HgCdAsBr [Pmma, No. 51] by ML-r2SCAN+rVV10 → volume 30.6 Å³ per atom